formula; space group; case; theory; specific surface energy [J/m2]
Cs4P2Se9; P-31m; (0001) surface; ML-r2SCAN; 0.14
Mg4NiMn2FeO8; I4/mmm; (001) surface; ML-r²SCAN+U; 0.95
Zr8Ge2C3N3; P-3m1; (01-11) surface; ML-r2SCAN; 1.86
Ti3Ge; Cmcm, orthorhombic; (221) face; ML-r2SCAN; 1.90
Ca3LaCu2Al2O10; P21, monoclinic; (101) face; ML-r2SCAN; 1.25
Sr3Mg2Ta2Cu4O14; P21/c, monoclinic; (11-3) face; ML-r2SCAN; 1.24
Y3AuN; Pm-3m; (110) surface; ML-r2SCAN; 1.25
HoMn; Pm-3m, cubic; (100) face; ML-r2SCAN; 1.20
Hf8Bi; C2221, orthorhombic; (041) face; ML-r2SCAN; 1.69
Zr3Rb2Zn6; Pmmn, orthorhombic; (101) face; ML-r2SCAN; 0.73
Ca2SeF2; I4/mmm; (211) surface; ML-r2SCAN; 0.64
Ca16Si15O46(CO2); P-1, triclinic; (101) face; ML-r2SCAN; 1.00